Machine-learning estimates, not calculations

estimated HSE06 gives Ca at a site normally held by Al adjacent to the Co interstitial in α-Al2O3 a defect-pair binding energy for Ca_Al(-1) + Co_i(0) → Ca_Al–Co_i(-1) of 0.43 eV.
ML-estimated HSE06 gives Bi on C's site next to Cl on C's site in 4H-SiC in P63mc a pair binding energy (Bi_C(+1) + Cl_C(+1) → Bi_C–Cl_C(+2)) of 0.32 eV.
estimated HSE06 predicts that Te on O's site next to Ti on Zr's site in monoclinic ZrO2 has a fixed-charge binding energy (q = +6) of 1.18 eV.
surrogate HSE06 predicts that interstitial Co next to interstitial H in silicon has a binding energy for all-neutral constituents of 1.71 eV.
estimated HSE06 gives the first-neighbour pair formed by a single F atom replacing O and an interstitial Co atom in monoclinic HfO2 a binding energy of the +1 complex of 0.15 eV.
estimated HSE06 predicts that the Y_Ga-Zn_Ga complex in wurtzite GaN has a binding energy for E_F pinned at mid-gap of 0.05 eV.
surrogate HSE06 gives interstitial H neighboring interstitial vanadium in alpha-quartz SiO2 in P3221, trigonal a complex binding energy for (H_i–vanadium_i)^3+ from H_i^1+ + vanadium_i^2+ (positive if bound) of -1.65 eV.
estimated HSE06 gives a vacancy left by a missing Ga atom adjacent to Hf occupying one Ga site in crystalline InGaZnO4, with Ga and Zn ordered in rows a binding energy (positive if they attract) (Hf_Ga(+1) + v_Ga(0) → Hf_Ga–v_Ga(+1)) of 0.6 eV.
ML-estimated HSE06 gives the N vacancy with a single Be interstitial as its nearest neighbour in wurtzite AlN an energy released by the reaction v_N(0) + Be_i(+2) → v_N–Be_i(+2) of 1.4 eV.
surrogate HSE06 gives W in place of one Mo atom paired with Zr replacing a Mo atom in molybdenite (MoS2) in P63/mmc a reaction energy gain for W_Mo(0) + Zr_Mo(-2) → W_Mo–Zr_Mo(-2) of -0.13 eV.